Surrogate-model predictions

When K₃AuO(110) on GdTaO₄(001) is calculated with surrogate r2SCAN+rVV10, the work of separation per unit area is 0.5 J m-2.